# ML estimates for known or invented materials

When N vacancy in ZnSiN2 (space group Pna21) is calculated with ML-DD-RSH-CAM (remark: further charges may be stable), the (0/+) level relative to the valence band maximum is 4.24 eV.

We ran ML-r2SCAN meta-GGA on non-crystalline 35.1Nb2O5–64.9GeO2 (mol%) (remark: a learned potential made the glass) and found that its static k value is 11.8.

When Ag6SrF8 (space group R-3) is calculated with ML-r2SCAN meta-GGA, the ε_∞ is 3.45.

When the (11-20) surface plane of PbGa2O7B2 (space group R32) (from the bulk band edges) is calculated with ML-r2SCAN meta-GGA, the valence band maximum below the vacuum level is 7.27 eV.

When BaBi8Mo6Ir2Se8 (space group P4mm) is calculated with ML-r2SCAN+rVV10, the formation energy is -0.42 eV per atom.

When the (100) surface plane of NbBi2NaO6 (space group Pa-3) is calculated with ML-r2SCAN+U, the valence band maximum below the vacuum level is 6.31 eV.

We ran an ML model of a dielectric-dependent hybrid + SOC on KTaO3/LaAl0.5Sc0.5O3 on CaSnO3(001) (remark: this method failed a lab check) and found that its valence band lineup (KTaO3 measured from LaAl0.5Sc0.5O3) is -0.09 eV.

When Cu2NaK3F12 (space group P2221) is calculated with ML-r2SCAN meta-GGA (remark: without LO-TO splitting), the maximum zone-center phonon frequency (no LO-TO splitting) is 658 1/cm.

When the (010) surface plane of SnCuP (space group Cmcm) is calculated with ML-r2SCAN+rVV10, the E_surf is 0.55 J m-2.

When the (012) surface of RbCdBi (space group Pnma) is calculated with ML-r2SCAN+rVV10, the E_surf is 0.39 J m-2.

When ZnTe(100) (F-43m) on a Cs2S(100) (Pnma) substrate is calculated with ML-r2SCAN+rVV10 (remark: this method failed a lab check), the ideal work of separation (W_sep) is 0.59 J m-2.

We ran ML-r2SCAN meta-GGA on SrCu2Se2 (space group R-3m) and found that its effective mass of holes is 0.59 m_0.

When a Ti3Ta gate on SiO2 is calculated with ML-r2SCAN meta-GGA (remark: a learned potential made the glass), the unrelaxed interfacial separation energy per unit area is 3.40 J m-2.

We ran ML-HSE06 hybrid DFT on Pd2SiO6 (space group Pnnm) and found that its estimated band gap is 1.74 eV.

We ran ML-r2SCAN+rVV10 on Ag(001) on top of andalusite-structured Al2SiO5(101) (remark: this method failed a lab check) and found that its separation work is 0.60 J m-2.

When B2TeSF2 (space group Amm2) is calculated with ML-r2SCAN+rVV10, the effective mass of holes is 0.43 m_0.

When the (010) surface plane of Ba2SiAs3 (space group Cmce) is calculated with ML-r2SCAN+rVV10, the E_surf is 0.51 J m-2.

When non-crystalline 62.1SiO2–24.2Al2O3–13.7ZrO2 (mol%) is calculated with ML-r2SCAN meta-GGA (remark: a learned potential made the glass), the static k value is 6.44.

When non-crystalline 25Bi2O3–47.5TiO2–27.5PbO (mol%) is calculated with ML-r2SCAN+rVV10 (remark: a learned potential made the glass), the material density is 7.12 g/cc.

We ran ML-r2SCAN meta-GGA on ZnNb5 (space group P4/mmm) and found that its K_0 is 167 GPa.

We ran ML-r2SCAN meta-GGA on a neutral Vac_C center in GaNb5Ti2C4 (space group I222) (μ_C at the C-rich limit) and found that its ΔE_f is 2.38 eV.

When a La_Sr center in Sr4Ba3O7 (space group Immm) (growth conditions most conducive to defect formation) is calculated with ML-r2SCAN with HSE06 band edges (remark: further charges may be stable), the midgap formation energy is -1.58 eV.

We ran ML-r2SCAN meta-GGA on the (110) surface plane of Ga15Ir24HfLa8 (space group Cmm2) and found that its E_surf is 1.65 J m-2.

When V3Sb(110) (Pm-3n) on a ScAlO3(100) (Pnma) substrate is calculated with ML-r2SCAN+rVV10 (remark: this method failed a lab check), the ideal work of separation (W_sep) is 2.73 J m-2.

When Pm-3m SrHg(110) on I-42d ZnSnSb2(110) is calculated with ML-r2SCAN+rVV10 with HSE06 band edges (remark: this method failed a lab check), the Φ_Bn is 0.19 eV.

When K2NaVOF5 (space group I4mm) is calculated with ML-HSE06 hybrid DFT, the estimated band gap is 4.12 eV.

We ran ML-r2SCAN+rVV10 with HSE06 band edges on monolayer phosphorene on Ti(0001) (remark: this method failed a lab check) and found that its Φ_Bn is 0.84 eV.

When Ga and Pt on each other's sites in GaPt2Ba2 (space group C2/c) (charge: 0) is calculated with ML-r2SCAN meta-GGA, the ΔE for site exchange of a nearby atom pair is 1.15 eV.

We ran ML-r2SCAN+rVV10 with HSE06 band edges on a Vac_Se center in HfCs4Se4 (space group I-42m) (growth conditions most conducive to defect formation) (remark: further charges may be stable) and found that its midgap formation energy is 1.04 eV.

We ran ML-r2SCAN meta-GGA on the (100) surface plane of Cu3Zn (space group I4/mmm) and found that its E_surf is 1.57 J m-2.

We ran ML-r2SCAN meta-GGA on a stack with a mixed oxide of lithium (75%) and niobium (25%) between amorphous SiO2 and amorphous HfO2 (remark: a learned potential made the glass; this method failed a lab check; the HfO2 is largely crystalline) and found that its threshold voltage shift is -0.805 V.

When TlBrCl (space group P63mc) is calculated with ML-HSE06 hybrid DFT, the estimated band gap is 2.26 eV.